a-Te₁₁Se₈₉ (at.%); ML-r2SCAN+rVV10 (remark: a learned potential made the glass); ΔE_f: 0.10 eV per atom
a-(Al₂O₃)₀.₂₇₉(In₂O₃)₀.₂₃₃(SnO₂)₀.₄₅(La₂O₃)₀.₀₃₉; ML-r2SCAN+rVV10 (remark: a learned potential made the glass); ΔE_f: -2.36 eV per atom
amorphous Fe86B8Co6; ML-r2SCAN (remark: a learned potential made the glass); ΔE_f: 0.09 eV per atom
a-(TeO₂)₀.₆₃(La₂O₃)₀.₂₁₉(Ta₂O₅)₀.₁₅₁; ML-r2SCAN+rVV10 (remark: a learned potential made the glass); ΔE_f: -2.42 eV per atom
amorphous Ca38Hf34Ta28 oxide; ML-r2SCAN+rVV10 (remark: a learned potential made the glass); ΔE_f: -3.40 eV per atom
a-(ZnO)₀.₄₉(SnO₂)₀.₃₆(MgO)₀.₁₅; ML-r2SCAN+rVV10 (remark: a learned potential made the glass); ΔE_f: -1.83 eV per atom
a-(Ta₂O₅)₀.₅₁₉(B₂O₃)₀.₃₃₃(HfO₂)₀.₁₄₈; ML-r2SCAN+rVV10 (remark: a learned potential made the glass); ΔE_f: -2.90 eV per atom
a-H₅₇C₄₃ (2.213 g/cm3); ML-r2SCAN+rVV10 (remark: a learned potential made the glass); ΔE_f: 0.10 eV per atom